# Properties predicted by machine learning for materials that may not exist

Compound; Symmetry; Case; Theory; Remark; Result
RhO₂/AlGaN₂(10-10); -; -; ML-r²SCAN with HSE06 band edges; this method failed a lab check; Φ_Bn 2.56 eV
ordered AgAlTe₁.₅S₀.₅; No. 5; calcium on the aluminum site (CaAl); an ML model of the study of a defect (r²SCAN, against HSE06's band edges); further charges may be stable; defect formation energy E_f (E_F at midgap, most favorable chemical potentials) 1.33 eV
Be₄KP₃; No. 123; one beryllium and one potassium atom with their lattice sites swapped, charge: 0; ML-r²SCAN+rVV10; -; E_f (close antisite pair) 4.38 eV
In₆Ga₂As₃IrO₂₁; No. 125; -; ML-HSE06 with spin-orbit coupling where it matters, over all directions; -; CBM effective mass 0.265 m₀
As-P glass (19 at.% P, balance As); -; -; an ML model of a learned potential; -; mass density ρ_m 4.40 g/cm3
H in Mo at 750 K; -; -; ML-r2SCAN meta-GGA; -; grain boundary segregation free energy -0.82 eV
Al2OF3; Imma; -; ML-r²SCAN+U; -; hole effective mass m_h* 1.75 m₀
Sr₂C (101); No. 58; -; ML-r2SCAN meta-GGA; -; E_ads(S) from r2SCAN -3.04 eV
W₄In₃Cd₃Na₃Se₂S₁₅; No. 2; -; ML-r²SCAN+rVV10; -; Tr(κ_L)/3 of the isotopically pure material at room temperature (BTE, r2SCAN functional) 0.92 W/m·K
Sr₁₂As₅N₂ (20-1); No. 12; -; ML-RPBE; -; energy of carbon adsorption with the revised Perdew–Burke–Ernzerhof (RPBE) functional 3.18 eV
MnNi₂S₃ (103); No. 44; -; ML-r2SCAN meta-GGA; -; specific surface energy 0.60 J/m^2
FeMn₃Ge₄S₈; No. 69; -; ML-r²SCAN+rVV10; -; bare plasma frequency ω_pl 1.46 eV
Y₂OS₂; No. 14; fluorine on the sulfur site (FS), growth conditions giving the lowest defect formation energy; ML-r²SCAN with HSE06 band edges; further charges may be stable; defect formation enthalpy with the Fermi energy at midgap 0.06 eV
SrZnSi3Ge9Pd3; Imm2; -; ML-r2SCAN meta-GGA; -; estimated band gap 0.00 eV
aluminum silicon tantalum indium oxide glass (Al₀.₃₅Si₀.₃₄Ta₀.₂₂In₀.₀₉O₁.₈₉); -; -; ML-r²SCAN+rVV10; a learned potential made the glass; ΔE_form -2.94 eV per atom
GdAu₂Se₃; No. 12; -; ML-r²SCAN+rVV10; -; estimated band gap 0.00 eV